A fitted model's guesses for real and hypothetical materials (not first-principles results):

tetragonal NbO5As (No. 129)
functional: ML-HSE06
estimated band gap with spin-orbit coupling: 4.65 eV

orthorhombic FeY2SbO7 (No. 74)
functional: ML-r2SCAN+U
estimated band gap with spin-orbit coupling: 2.43 eV

monoclinic Cd2MgCl6 (No. 12)
functional: ML-HSE06
estimated band gap with spin-orbit coupling: 5.21 eV

Li3PuTe4 (P-43m)
functional: ML-r2SCAN+rVV10
estimated band gap with spin-orbit coupling: 0.01 eV

trigonal Ga3Zn3Ca5P2 (No. 164)
functional: ML-r2SCAN
estimated band gap with spin-orbit coupling: 0.00 eV

trigonal HgPdGd (No. 156)
functional: ML-r2SCAN
estimated band gap with spin-orbit coupling: 0.00 eV

monoclinic SbAsP2O6 (No. 14)
functional: ML-HSE06
estimated band gap with spin-orbit coupling: 4.62 eV

orthorhombic Ga3In10S3 (No. 51)
functional: ML-r2SCAN
estimated band gap with spin-orbit coupling: 0.00 eV

orthorhombic Ir2BaSi2 (No. 70)
functional: ML-r2SCAN
estimated band gap with spin-orbit coupling: 0.00 eV

tetragonal Cu2CaSr2 (No. 127)
functional: ML-r2SCAN
estimated band gap with spin-orbit coupling: 0.00 eV

orthorhombic Bi2Au2La3 (No. 65)
functional: ML-r2SCAN+rVV10
estimated band gap with spin-orbit coupling: 0.00 eV

tetragonal Al2CuAsS2 (No. 119)
functional: ML-HSE06+D3
estimated band gap with spin-orbit coupling: 2.07 eV

orthorhombic Ag2Sr (No. 74)
functional: ML-r2SCAN
estimated band gap with spin-orbit coupling: 0.00 eV

monoclinic La3Si4Sn2Pt6 (No. 3)
functional: ML-r2SCAN
estimated band gap with spin-orbit coupling: 0.00 eV

cubic Pd5Sr2Sb3 (No. 224)
functional: ML-r2SCAN
estimated band gap with spin-orbit coupling: 0.00 eV

monoclinic Bi2Ca2O5 (No. 11)
functional: ML-HSE06
estimated band gap with spin-orbit coupling: 2.88 eV